Surrogate-model predictions

- hexagonal ScB2 (10-11) on a cubic RuTe2 (110) substrate: surrogate r2SCAN+rVV10 (remark: this method failed a lab check: work of separation) work of separation 2.3 J/m²
- rhombohedral As (0001) on a tetragonal MgF2 (100) substrate: surrogate r2SCAN+rVV10 (remark: this method failed a lab check: work of separation) work of separation 0.2 J/m²
- Pm-3m LuMg(111) on P-3m1 CaCd2Sb2(0001): surrogate r2SCAN+rVV10 (remark: this method failed a lab check: work of separation) work of separation 2.2 J/m²
- cubic ScNiBi (110) on a rhombohedral RbSmO2 (10-14) substrate: surrogate r2SCAN+rVV10 work of separation 1 J/m²
- tetragonal CoGa3 (100) on a cubic CoSi (110) substrate: surrogate r2SCAN+rVV10 work of separation 3 J/m²
- SiO2 (100) (I-42d) on a tetragonal LiOH (001) substrate: surrogate r2SCAN+rVV10 work of separation 0.4 J/m²
- orthorhombic ZrSi2 (001) on a tetragonal Ta2Se (001) substrate: surrogate r2SCAN+rVV10 work of separation 0.5 J/m²
- orthorhombic ZrGe2 (001) on a monoclinic NbSb2 (20-1) substrate: surrogate r2SCAN+rVV10 work of separation 1.8 J/m²
- tetragonal Y2BiO2 (001) on a cubic ZnGa2O4 (100) substrate: surrogate r2SCAN+rVV10 (remark: this method failed a lab check: work of separation) work of separation 3.4 J/m²
- hexagonal Ti3Al (20-21) on a hexagonal NbN (10-10) substrate: surrogate r2SCAN+rVV10 work of separation 4.1 J/m²
- tetragonal TiAl (001) on a tetragonal LaCuOS (001) substrate: surrogate r2SCAN+rVV10 (remark: this method failed a lab check: work of separation) work of separation 3.1 J/m²
- orthorhombic TaB (010) on a rhombohedral BaTiO3 (11-20) substrate: surrogate r2SCAN+rVV10 (remark: this method failed a lab check: work of separation) work of separation 2.7 J/m²
- rhombohedral PtCoO2 (01-12) on a trigonal SiTe2 (0001) substrate: surrogate r2SCAN+rVV10 work of separation 0.9 J/m²
- hexagonal Zr5Al3C (10-11) on a cubic Ni (110) substrate: surrogate r2SCAN+rVV10 work of separation 4.2 J/m²
- cubic HfRu (110) on an orthorhombic Sc2Se3 (001) substrate: surrogate r2SCAN+rVV10 (remark: this method failed a lab check: work of separation) work of separation 1.7 J/m²
- R-3c Ga2O3(0001) on R-3m Ge4As2Te7(0001): surrogate r2SCAN+rVV10 work of separation 0.5 J/m²